Machine-learning estimates, not calculations

ML-predicted r2SCAN predicts that V_Hf-mediated C_Hf diffusion in monoclinic hafnium oxide [P2₁/c] (q = -4) has a migration barrier of 3.51 eV.

ML-predicted HSE06 gives the Re–Fe complex (Re_Al–Feᵢ) in alpha-alumina [R3̄c] (remark: shallow levels aren't counted) a (0/-) charge transition level below the CBM of 1.69 eV.